A fitted model's guesses for known or invented materials (not first-principles results)

ML-r²SCAN predicts that ScCo on a H-terminated diamond(001) substrate has an interface energy of 1.9 J/m².
ML-r²SCAN gives Ni2In3 on a ZnO(000-1) substrate an interface energy of 1.1 J/m².
ML-r²SCAN gives LuB2 on a BAs(001) substrate an interface energy of 1.4 J/m².
ML-r²SCAN predicts that Lu on a BeTe(110) substrate has an interface energy of -1.4 J/m².
ML-r²SCAN predicts that Lu on GaN(0001) has an interface energy of -4.3 J/m².
ML-r²SCAN gives MoRh3 on a 4H-SiC(000-1) substrate an interface energy of 0.3 J/m².
ML-r²SCAN gives TiSb2 on an InAlP2(001) substrate an interface energy of 0.7 J/m².
ML-r²SCAN gives NbTe2 on an InGaP2(110) substrate an interface energy of 0.7 J/m².